Surrogate-model predictions

formula, space group, case, functional, remark, result
monoclinic ZrO2, P21/c, nearest-neighbour pair of one Ni atom in an interstitial position and Hf substituting for Zr, surrogate HSE06, -, equilibrium binding energy at the host's own trapped hole's level -0.02 eV
α-quartz GeO2, P3121, S_O-Y_Ge pair, ML-estimated HSE06, -, binding energy for E_F pinned at the host's own trapped hole's level 2.52 eV
alpha-Al2O3, -, Te replacing an O atom beside substitutional O on the Al sublattice, ML-estimated HSE06, -, defect-pair binding energy for O_Al(+2) + Te_O(+3) → O_Al–Te_O(+5) 1.25 eV
baddeleyite-type HfO2, -, N_i-Ni_i complex, ML-estimated HSE06, -, binding energy (Fermi level at the conduction band's bottom) 0.22 eV
sphalerite ZnSe, -, 1NN complex of P on the Zn sublattice with interstitial Mn, estimated HSE06, -, binding energy (attraction positive) for P_Zn(-1) + Mn_i(+1) → P_Zn–Mn_i(0) 1.64 eV
LiTaO3, -, "As on interstitial sites [+1], rhombohedral", ML-predicted r2SCAN, -, long-range migration barrier 0.96 eV
4H-SiC, P63mc, Sb_Si-H_i complex, ML-estimated HSE06, shallow levels aren't counted, transition level above valence band (+2/0) 1.25 eV
wurtzite AlN, P63mc, interstitial Fe atom next to C occupying one N site, ML-predicted HSE06, -, binding energy (positive if they attract) (between neutral defects) 2.98 eV